Estimates, from a fitted model

Columns: ML-estimated bulk modulus K [GPa]; ML-estimated thermal conductivity [W/(cm K)]; ML-estimated Debye characteristic temperature [K]
Mg2CrPd5B2, 151 0.20 310
Ca(CoSb₃)₄, 92 0.032 290
NaSr₂Cu₄Sb₁₃, 50 0.046 211
Tl₂B₂S₇, 20.6 0.011 185
IrI₃, 22.8 0.020 127
Ni₂Mo₃C₀.₀₈N₀.₉₂, 341 0.10 524
SrCa₆V₄SO₂₀, 76 0.021 449
Sr3Ni2Te2O12, 112 0.023 379
Zn4Nb2S9, 35.0 0.017 275
Mg1.07Ga1.94O2.8S1.2, 100 0.058 455
Fe₁.₈₃Ti₁.₁₇O₄, 146 0.033 487
BaAg₂O₂, 67 0.011 202
CaSbF₅, 34.0 0.011 275
GdDyO₃, 147 0.024 397
MnOsP (P6̄2m), 198 0.09 369
YMgSeF₃, 75 0.035 376